Estimates, from a fitted model

# ML-estimated thermal conductivity [W m⁻¹ K⁻¹]
Ca₀.₄₆Sr₀.₅₄SnO₃ = 2.91
TaBi₃O₇ = 0.97
Rb₃Rh₂Br₆Cl₃ = 0.60
Pd₂SiO₄ = 9.4
Ca₄Co₂Ge₃As₈ = 2.28
MnAsSe₃ = 3.41
Fe₃Si₂Te₆ = 1.92
HoNi2As2 = 18.0
CePt2Sn = 14.4
Ce3In2Sb3S6O6 = 1.22
Sm₃Y₃Co₂O₁₂ = 2.51
GePt2O6 = 24.5
Ga17.3Mo4S3.7 = 3.45
PGeS₃ = 2.84
ZnBiSeO = 1.20
PdTiSb = 3.09
Li2MgGeS4 = 4.25
Eu₂TiB₂O₈ = 4.51
cubic InMnIr (No. 216) = 11.3
FeZnSb = 9.8
orthorhombic NiSiW (No. 62) = 10.2
CeSSbSe₂ = 0.61
In₃TiBi₅ = 8.2
ZnGeSb₂ = 7.4
Sn₃GeZn₈ = 26.8
Cs3GeAs7 = 0.75
PrRhIn = 12.6
LaCu0.9118Ag0.0582Sb2 = 17.1
Cr₄Sb₃ = 2.96
BeZn₄S₅ = 6.1
monoclinic TeSe₂ (No. 14) = 1.49
trigonal CaHg₂Sb₂ (No. 164) = 1.13